Task: estimate the ML-r2SCAN+rVV10 and r2SCAN result for Cd1 Ge1 K2 Se4 [Pca2₁].
Answer: largest harvesting figure 0.51 GPa

Task: estimate the ML-r2SCAN+rVV10 and r2SCAN result for Al2 Te4 Zn1 [P4̄2m].
Answer: largest harvesting figure 0.04 GPa